At the ML-r²SCAN level, CoMn on amorphous HfO2 (remark: a learned potential made the glass) shows a rigid work of separation of 2.4 J/m². According to ML-RPBE, the (0001) facet of AuCdPt2 (R-3m, #166) has an E_ad of O using RPBE of 2.5 eV. According to ML-r2SCAN+rVV10, KNdTe2(10-14) [R-3m] on a GeTe(100) [Fm-3m] substrate (remark: this method failed a lab check) has a work of separation W_sep of 0.6 J/m². At the ML-r²SCAN level, the (111) facet of La11Mg3Sc5 (Fd-3m, #227) shows a work function Φ of 3.0 eV. At the ML-r²SCAN level, the (11-23) facet of CaIrO3 (calcium iridate) (R-3c, #167) shows a surface energy γ of 1.5 J/m². According to ML-r²SCAN, Ge6Mo6Sc (R-3m, #166) has a bulk elastic modulus of 190 GPa. According to ML-r2SCAN+rVV10, Cu2Br(OH)3 (2L) (remark: this method failed a lab check) has an ideal work of separation of 0.67 J/m². At the ML-r2SCAN+U and HSE06 level, Zn2NiNbO6 (P4/mnc) shows a static relative permittivity of 25. At the ML-r²SCAN level, La3Mg (P4/mmm, #123) shows a shear elastic modulus of 17 GPa. At the ML-r²SCAN level, GaILaO8Sc4 (C2/c, #15) shows a static relative permittivity of 22. According to ML-r²SCAN, Bi7Ge8ScTe20 (P3m1, #156) has an electronic dielectric permittivity ε_el (r2SCAN meta-GGA) of 26. At the ML-r²SCAN level, CaHg4MgO6 (P-1, #2) shows a clamped-ion dielectric permittivity ε(∞) of 5.0.